Approximate values: calculated results with some random noise added.

For the Sn–P complex (Sn_Ga–P_N) in wurtzite GaN, approximate r²SCAN gives the lowest calculated energy vs. the NN pair (charge +1, separation 4.54 Å) as about 0.0 eV.
The approximate r2SCAN+rVV10 number for the unrelaxed W_sep of single-layer MoSSe (Se side down) on a Pd(111) electrode is 1.58 J/m2.
With exchange and correlation described by approximate HSE06 + SOC, the conduction-band edge of Si0.40625Ge0.59375 above that of Ge for the Ge/Si1−xGex (x = 0.59375) heterojunction on a (001) Ge substrate is about -0.3 eV.
Result for As for Si in plane 5 (site 1, with 1 Ge and 3 Si as neighbours) at a contact of amorphous Ti0.50(Si,Ge)0.50 on Si0.5Ge0.5, wide sample 2, approximate HSE06 + SOC level, segregation energy ΔE_seg vs. bulk: -0.90 eV.
If you need the E_seg (from bulk Si) for the Si0.5Ge0.5/Si(001) heterostructure with an interfacial Ge or Si atom replaced by P (1.69×10¹⁴ atoms/cm²) (remark: the alloy is an ordered stand-in), approximate r²SCAN gives about 0.01 eV.
Note that the approximate HSE metastable E_CBM - E(2+/+) for the vacancy–Ge complex (V_O–Ge_Ga) in β-Ga2O3 is about 2.6 eV.
If approximate HSE is used for the H–Al complex (H_i–Al_Zn) in ZnTe (F-43m), the resulting binding energy of the complex (isolated defects minus complex) for neutral defects is 2.9 eV.
Property: E(-/3-) - E_VBM; system: Sc on Al's site next to interstitial N in wurtzite AlN (P63mc); approximate r²SCAN value: 4.57 eV.
For S on C's site next to a vacancy of C in 4H-SiC (P63mc), the lowest calculated energy vs. the NN pair (charge +2, separation 4.36 Å) at the approximate r²SCAN level of theory is 0.91 eV.
The short answer is that the approximate HSE E_seg (from bulk Ge) for Al in place of Ge or Si at the interface of Si0.5Ge0.5 on Ge(001) (1.55×10¹⁴ per cm²) (remark: the alloy is an ordered stand-in) is about 0.04 eV.
Approximate r²SCAN predicts the grain boundary segregation energy for the lowest-energy site for the Ag host with Al solute at T = 450 K to be about -0.51 eV.
When a vertical WSi2N4/MoxW1−xSe2 (x = 0.5) heterostructure of monolayers is treated with approximate r2SCAN+rVV10 with HSE06 band edges, the conduction-band edge of WSi2N4 above that of Mo0.5W0.5Se2 is 0.49 eV.
For an interstitial oxygen impurity at the film-substrate interface of Si0.75Ge0.25 on Si(001) (1.69×10¹⁴ atoms/cm²) (remark: the alloy is an ordered stand-in; a nearly equal site gives another shift), the interstitial site energy at the interface, referenced to the main interface site expected from approximate HSE is 0.1 eV.
For reference, the approximate HSE E(0/-) - E_VBM for the C–C complex (C_O–C_Al) in alpha-Al2O3 (remark: a level of C_Al–C_O may be missing) is about 3.2 eV.
Modelling W_i migration in polar orthorhombic HfO2 (Pca21, q = +6) with approximate r²SCAN, one finds that the upper limit of the migration energy within the (0 1 0) plane is 2.48 eV.
Density functional theory with approximate r²SCAN puts the energy of vacancy formation for diffusion of the Al_Ta-V_Ta complex in bcc Ta (Im-3m) at 2.88 eV.
According to approximate r²SCAN, the grain boundary segregation energy for the lowest-energy site for the Rh host with Li solute at T = 900 K equals -0.30 eV.
The value we adopt for the approximate HSE binding energy of the complex (isolated defects minus complex) for neutral defects of Zr on In's site next to interstitial F in bixbyite In2O3 (Ia-3) (remark: F_i can rearrange into a lower defect) is about 2.53 eV.
